ML-r2SCAN+rVV10 with HSE06 band edges gives Cd(0001)/Sr-ended orthorhombic perovskite-structured SrZrO₃(010) an electron barrier of 2.11 eV.

ML-r2SCAN+rVV10 with HSE06 band edges predicts that CuPd(110)/rutile-structured SnO₂(101) has an electron barrier of 0.17 eV.

ML-r2SCAN+rVV10 with HSE06 band edges predicts that Ru(0001) on LaGaO3(120) (orthorhombic perovskite structure) has an electron barrier of 2.49 eV.

ML-r2SCAN+rVV10 with HSE06 band edges gives AgMg(110)/bixbyite-structured Y₂O₃(110) an electron barrier of 1.85 eV.

ML-r2SCAN+rVV10 with HSE06 band edges gives Ta(110) on Pb-ended PbTiO3(100) (tetragonal perovskite structure) an electron barrier of 0.49 eV.

ML-r2SCAN+rVV10 with HSE06 band edges predicts that Pd(111)/B-type pentoxide-structured Ta₂O₅(100) has an electron barrier of 1.12 eV.

ML-r2SCAN+rVV10 with HSE06 band edges predicts that Re(0001)/SiO₂(0001) (quartz type) has an electron barrier of 2.69 eV.

ML-r2SCAN+rVV10 with HSE06 band edges gives CuPd(110)/Al-ended γ-LiAlO2-structured LiAlO₂(101) an electron barrier of 3.56 eV.